Estimated by a model fitted to DFT

With estimated HSE06, we obtain for the Ca(Si)–V(N) center in sinoite (disilicon dinitride oxide) an Eb (neutral defects, energy released on pairing) of 4.77 eV. With estimated HSE06, we obtain for the complex formed by B at a substitutional site and vanadium at an interstitial site in diamond cubic silicon an Eb ((B(Si)-vanadium(i))⁰ formed from B(Si)⁻ + vanadium(i)⁺, energy released on pairing) of 0.56 eV. Calculations on the Te(O)–V(O) center in zircon-type ZrSiO4 with ML-predicted HSE06 yield an Eb (neutral defects, energy released on pairing) of 1.01 eV. With surrogate HSE06, we obtain for the P(Si)–Sc(Si) center in beta-silicon nitride an Eb ((P(Si)-Sc(Si))⁴⁻ formed from P(Si)³⁻ + Sc(Si)⁻, energy released on pairing) of -0.98 eV. With estimated HSE06, we obtain for the Al(Hf)–In(Zr) center in monoclinic ordered Hf0.5Zr0.5O2 (#7) (ordered alloy structure) an Eb (neutral defects, energy released on pairing) of 1.2 eV. With estimated HSE06, we obtain for the P(Si)–Ge(i) center in zinc blende Si0.5Ge0.5 (ordered alloy structure) an Eb ((P(Si)-Ge(i))³⁺ formed from P(Si)⁺ + Ge(i)²⁺, energy released on pairing) of -0.62 eV. Calculations on the In(Al)–H(i) center in alpha-alumina with ML-HSE06 yield an Eb (neutral defects, energy released on pairing) of 0.16 eV. Calculations on the P(Ge)–S(Ge) center in germanium-I with estimated HSE06 yield an Eb (neutral defects, energy released on pairing) of 0.92 eV. Calculations on interstitial vanadium (V, which isn't a vacancy) next to interstitial vanadium (V, which isn't a vacancy) in wurtzite ZnO (P63mc) with ML-HSE06 yield an Eb ((vanadium(i)-vanadium(i))⁴⁺ formed from vanadium(i)²⁺ + vanadium(i)²⁺, energy released on pairing) of -1.13 eV. Calculations on the Mg(Si)–Si(C) center in 4H-silicon carbide with ML-predicted HSE06 yield an Eb ((Mg(Si)-Si(C))³⁺ formed from Mg(Si)⁺ + Si(C)⁺ + h⁺, energy released on pairing) of 2.82 eV. Calculations on In on C's site next to Mg on C's site in C (Fd-3m) with ML-estimated HSE06 yield an Eb ((In(C)-Mg(C))²⁺ formed from In(C)⁺ + Mg(C)⁺, energy released on pairing) of 6.11 eV. Calculations on the P(O)–Fe(i) center in c-indium oxide with ML-predicted HSE06 yield an Eb ((P(O)-Fe(i))⁵⁺ formed from P(O)³⁺ + Fe(i)²⁺, energy released on pairing) of -1.05 eV. Calculations on Sc on Ga's site next to Y on Ga's site in wurtzite GaN (P63mc) with surrogate HSE06 yield an Eb (neutral defects, energy released on pairing) of 0 eV. With ML-predicted HSE06, we obtain for the As(Si)–Li(i) center in α-quartz silica (#154) an Eb ((As(Si)-Li(i))²⁺ formed from As(Si)⁺ + Li(i)⁺, energy released on pairing) of -1.31 eV. Calculations on the Cu(Zn)–Li(Zn) center in zinc blende ZnSe (#216) with ML-HSE06 yield an Eb ((Cu(Zn)-Li(Zn))²⁻ formed from Cu(Zn)⁻ + Li(Zn)⁻, energy released on pairing) of -0.36 eV. With surrogate HSE06, we obtain for the Ga(Te)–P(Te) center in zinc blende ZnTe an Eb ((Ga(Te)-P(Te))⁻ formed from Ga(Te)⁰ + P(Te)⁻, energy released on pairing) of 0.26 eV. With ML-estimated HSE06, we obtain for the Nb(W)–Re(W) center in 2H-tungsten diselenide an Eb ((Nb(W)-Re(W))⁰ formed from Nb(W)⁻ + Re(W)⁺, energy released on pairing) of 0.36 eV. Calculations on Mo on Ga's site next to Sc on Ga's site in β-Ga2O3 (C2/m) with estimated HSE06 yield an Eb ((Mo(Ga)-Sc(Ga))²⁺ formed from Mo(Ga)²⁺ + Sc(Ga)⁰, energy released on pairing) of 0.02 eV. Calculations on Ni on Sn's site next to Si on Sn's site in rutile SnO2 (P42/mnm) with surrogate HSE06 yield an Eb ((Ni(Sn)-Si(Sn))²⁺ formed from Ni(Sn)⁺ + Si(Sn)⁺, energy released on pairing) of 0.43 eV. Calculations on F on P's site next to interstitial H in zinc-blende InP (F-43m) with surrogate HSE06 yield an Eb ((F(P)-H(i))³⁺ formed from F(P)²⁺ + H(i)⁺, energy released on pairing) of 0.13 eV. Calculations on the complex formed by Ca on the Hf site and vanadium at an interstitial site in monoclinic hafnium oxide with ML-HSE06 yield an Eb ((Ca(Hf)-vanadium(i))⁻ formed from Ca(Hf)²⁻ + vanadium(i)⁺, energy released on pairing) of 0.95 eV. Calculations on the C(Ge)–W(Ge) center in hexagonal germanium dioxide with ML-estimated HSE06 yield an Eb ((C(Ge)-W(Ge))²⁺ formed from C(Ge)⁰ + W(Ge)²⁺, energy released on pairing) of 0.73 eV. With ML-estimated HSE06, we obtain for the Si(Al)–Zr(La) center in rhombohedral perovskite lanthanum aluminate an Eb ((Si(Al)-Zr(La))²⁺ formed from Si(Al)⁺ + Zr(La)⁺, energy released on pairing) of 0.01 eV. Calculations on the Fe(Al)–Fe(Al) center in wurtzite aluminum nitride (#186) with surrogate HSE06 yield an Eb (EF at the VBM, energy released on pairing) of -0.29 eV.